# A fitted model's guesses for real and hypothetical materials

Al0.5Ga0.5As0.625P0.375/In0.625Al0.1875Ga0.1875P on a (001) GaAs substrate; ML-HSE06+SOC (remark: this method failed a lab check); hole barrier from the first layer into the second 0.15 eV
SiGe (Ge fraction 0.84375)/SiGe (Ge fraction 0.28125) on a (110) Si0.75Ge0.25 substrate; ML-HSE06+SOC (remark: this method failed a lab check); hole barrier from the first layer into the second 0.59 eV
GaSb/In0.25Al0.75As0.625Sb0.375 on a (001) InAs substrate; ML-HSE06+SOC (remark: this method failed a lab check); hole barrier from the first layer into the second 0.57 eV
Al0.625Ga0.375As0.0625Sb0.9375/In0.5625Al0.125Ga0.3125As0.5Sb0.5 on a (110) GaSb substrate; ML-HSE06+SOC (remark: this method failed a lab check); hole barrier from the first layer into the second 0.03 eV
InGaAs (In fraction 0.875)/InAlAs (In fraction 0.4375) on a (001) In0.375Ga0.625As substrate; ML-HSE06+SOC (remark: this method failed a lab check); hole barrier from the first layer into the second 0.45 eV
Mg0.375Cd0.125Zn0.5O/In0.125Al0.1875Ga0.6875N on GaN(10−10); ML-HSE06+SOC (remark: this method failed a lab check); hole barrier from the first layer into the second -0.27 eV
ZnCdSe (Zn fraction 0.375)/AlAsSb (Sb fraction 0.5) on a (001) InAs substrate; ML-HSE06+SOC (remark: this method failed a lab check); hole barrier from the first layer into the second -0.87 eV
GaAsP (P fraction 0.5)/In0.25Al0.75As0.3125P0.6875 on a (001) In0.0815Ga0.9185As substrate; ML-HSE06+SOC (remark: this method failed a lab check); hole barrier from the first layer into the second 0.55 eV